Compound	Space group	Case	Theory	Remark	Result
amorphous Sb29Ge6Te62Si3	-	-	ML-r²SCAN+rVV10	a learned potential made the glass	Young's modulus 20.5 GPa
amorphous germanium-silicon-selenium-sulfur (12 at.% Ge, 28 at.% Si, 14 at.% Se and 46 at.% S)	-	-	ML-r²SCAN+rVV10	a learned potential made the glass	ρ 2.56 g/cm³
β-Ca	-	isolated Fe impurity	ML-r²SCAN	-	enthalpy of solution from the pure element 1.30 eV
Fm-3m ThSe(100) on P21/m TiS3(001)	-	-	ML-r²SCAN+rVV10	this method failed a lab check	interfacial work of separation 1.94 J m⁻²
TaMg2 (010)	Ama2	-	ML-r²SCAN+rVV10	-	work function φ 3.74 eV
amorphous Hf5BN4 (ρ = 2.334 g/cm³)	-	-	ML-r²SCAN	a learned potential made the glass	static dielectric constant 17.0
Y2AgCuO4	P-6m2	(30-31) surface, from the bulk band edges	ML-r²SCAN	-	ionization potential (IP) 4.30 eV
K2Cr2ZrS6	C2/m	-	ML-r²SCAN+rVV10	-	hole mass 1.89 mₑ
amorphous cobalt-tantalum-tungsten-zirconium (73 at.% Co, 12 at.% Ta, 8 at.% W and 7 at.% Zr)	-	-	ML-r²SCAN	a learned potential made the glass	ρ 11.18 g/cm³
Mg5In15Bi11	Cmcm	-	ML-r²SCAN+rVV10	-	plasma frequency ωp 2.89 eV
InP/In0.375Al0.625As0.5625P0.4375 heterojunction on InP(001)	-	-	ML-HSE06 + SOC	this method failed a lab check	conduction band offset Ec(In0.375Al0.625As0.5625P0.4375) − Ec(InP) 0.43 eV
Ba7SrTa16O48	I-4m2	absolute temperature 300 K	ML-r²SCAN	-	κ_lat without phonon-isotope scattering 2.50 W m-1 K-1
Sc3Ga/ZrO2, with 7 O/nm² at the interface	-	-	ML-r²SCAN	a learned potential made the glass; this method failed a lab check	effective work function 3.51 eV
BaHg2TeO6	P21/c	-	ML-r²SCAN	-	estimated bandgap energy 1.80 eV
amorphous Si61Ge32Sr7 oxide	-	-	ML-r²SCAN with HSE06's shift	a learned potential made the glass; this method failed a lab check	estimated Tauc gap energy ET 5.63 eV
Al8Cr8BrO32F7	P2_1/c	-	ML-r²SCAN	-	average linear thermal expansion coefficient at 300 K 9.3 10⁻⁶/K
Sm3Cu2SnPd13Rh4	P4/mmm	-	ML-r²SCAN	4f levels left out	estimated bandgap energy 0.00 eV
Na2Li4Ga6Se3S9	Pmm2	-	ML-r²SCAN	-	hole mass 1.25 mₑ
Cm B4C(010) on Pbam Bi2Al4O9(001)	-	-	ML-r²SCAN+rVV10	this method failed a lab check	interfacial work of separation 2.24 J m⁻²
Cd2GeAs4 (100) [Pnma] covered by Pt2Si (101) [I4/mmm]	-	-	ML-r²SCAN+rVV10	this method failed a lab check	interfacial work of separation 1.54 J m⁻²
HfRuTe	F-43m	-	ML-r²SCAN	without LO-TO splitting	highest-frequency Γ mode without LO–TO splitting 200 cm⁻¹
Co4ZnGa3	R-3m	Zn and Co on each other's sites, charge: 0	ML-r²SCAN	-	antisite pair formation energy (nearby sites) 0.33 eV
TiTaMnRh (110)	P4mm	-	ML-r²SCAN	-	surface energy γ 2.26 J m⁻²
CuScSe2	I-42m	at 300 K	ML-r²SCAN+rVV10	-	κ_lat without phonon-isotope scattering 2.25 W m-1 K-1
Ti2Ge (103)	P4/nmm	-	ML-r²SCAN	-	surface energy γ 1.89 J m⁻²
monolayer MoSSe (S side down) on Ga(010)	-	-	ML-r²SCAN+rVV10 with HSE06 band edges	this method failed a lab check	electron barrier height 0.42 eV
Ca3Tb2O6	P4_2/mnm	-	ML-r²SCAN	-	bulk modulus B 108 GPa
amorphous Si0.212B0.182C0.606:H (34 at.% H, ρ = 2.588 g/cm³)	-	-	ML-r²SCAN+rVV10	a learned potential made the glass	ΔE_form 0.19 eV per atom
Ca4Th3N5	Pmmm	-	ML-r²SCAN+rVV10	-	bulk modulus B 80 GPa
amorphous tantalum-iridium-boron-carbon (63 at.% Ta, 8 at.% Ir, 21 at.% B and 8 at.% C)	-	-	ML-r²SCAN	a learned potential made the glass; the modulus is about 15% above a fully relaxed glass's	Young's modulus 223 GPa
amorphous Al67Hf17La16 oxynitride with 14% N	-	-	ML-r²SCAN	a learned potential made the glass	static dielectric constant 13.7
R-3m KPrO2(10-14) on Pnma Ca2Ge(011)	-	-	ML-r²SCAN+rVV10	this method failed a lab check	interfacial work of separation 0.83 J m⁻²